Machine-learning estimates, not calculations

Task: estimate the ML-predicted r²SCAN+rVV10 result for Pm-3m VIr3(110) on Pnma Sb2S3(100) (remark: this method failed a lab check: work of separation).
Answer: work of separation 2.57 J/m²

Task: estimate the ML-predicted r²SCAN+rVV10 result for Ce(001) on TiSi2(010) (C54 structure) (remark: this method has passed no lab check, and failed one on pairs that react).
Answer: work of separation 2.82 J/m²

Task: estimate the ML-predicted r²SCAN+rVV10 result for P63/mmc Pm(0001) on 4H SiC(0001)A (remark: this method failed a lab check: work of separation).
Answer: work of separation 4.33 J/m²

Task: estimate the ML-predicted r²SCAN+rVV10 result for the Y2BiO2 (101)/Pd (100) interface.
Answer: work of separation 2.14 J/m²

Q: What does ML-predicted r²SCAN+rVV10 give for Fm-3m ThP(100) on I4/mcm Mo2B(211)?
A: The work of separation is 2.91 J/m².

Q: What does ML-predicted r²SCAN+rVV10 give for the Bi (0001)/NiSi2 (110) interface?
A: The work of separation is 0.65 J/m².

Q: What does ML-predicted r²SCAN+rVV10 give for a film of Na (110) on Nb2O5 (100) (remark: this method failed a lab check: a work of adhesion's change between two substrates)?
A: The work of separation is 1.37 J/m².

Task: estimate the ML-predicted r²SCAN+rVV10 result for the 1T'-MoTe2 (001)/ZrW2 (111) interface.
Answer: work of separation 2.04 J/m²

Task: estimate the ML-predicted r²SCAN+rVV10 result for the Pt (111)/Ni3S2 (10-11) interface.
Answer: work of separation 2.43 J/m²

Task: estimate the ML-predicted r²SCAN+rVV10 result for the Sr3BiN (110)/RbTbS2 (10-14) interface.
Answer: work of separation 0.74 J/m²

Q: What does ML-predicted r²SCAN+rVV10 give for the Nb3Ge (111)/InSe (0001) (P-6m2) interface (remark: this method failed a lab check: work of separation)?
A: The work of separation is 2.01 J/m².

Q: What does ML-predicted r²SCAN+rVV10 give for a film of Bi (0001) on rutile-type TiO2 (100) (remark: this method failed a lab check: a work of adhesion's change between two substrates)?
A: The work of separation is 0.3 J/m².

Task: estimate the ML-predicted r²SCAN+rVV10 result for the Sr2In2O5 (100)/InP (100) interface.
Answer: work of separation 2.72 J/m²

Task: estimate the ML-predicted r²SCAN+rVV10 result for P42/mnm RuO2(100) on F-43m GaP(110) (remark: this method failed a lab check: work of separation).
Answer: work of separation 1.59 J/m²

Task: estimate the ML-predicted r²SCAN+rVV10 result for the Dy (0001)/δ-NbN (100) interface.
Answer: work of separation 2.9 J/m²

Task: estimate the ML-predicted r²SCAN+rVV10 result for the Ir (111)/NbC (100) interface.
Answer: work of separation 3.46 J/m²

Task: estimate the ML-predicted r²SCAN+rVV10 result for the cubic ZrO2 (110)/Cs2GeF6 (110) interface.
Answer: work of separation 0.58 J/m²

Task: estimate the ML-predicted r²SCAN+rVV10 result for the TbAs (100)/ScAl3 (100) interface.
Answer: work of separation 1.86 J/m²

Task: estimate the ML-predicted r²SCAN+rVV10 result for R-3m Bi3Se4(0001) on P63/mmc Ti3Al(0001).
Answer: work of separation 2.92 J/m²

Task: estimate the ML-predicted r²SCAN+rVV10 result for the K3Bi (10-10)/WS2 (0001) interface.
Answer: work of separation 0.3 J/m²

Task: estimate the ML-predicted r²SCAN+rVV10 result for the V (100)/HfC (100) interface.
Answer: work of separation 3.45 J/m²

Q: What does ML-predicted r²SCAN+rVV10 give for the NbIr3 (111)/GaSe (0001) (P63/mmc) interface (remark: this method failed a lab check: work of separation)?
A: The work of separation is 1.16 J/m².

Q: What does ML-predicted r²SCAN+rVV10 give for the CdBr2 (0001) [4H polytype]/Ca4Bi2O (001) interface?
A: The work of separation is 0.29 J/m².

Task: estimate the ML-predicted r²SCAN+rVV10 result for the HoHg (110)/Sr3GeO (100) interface (remark: this method failed a lab check: work of separation).
Answer: work of separation 1.28 J/m²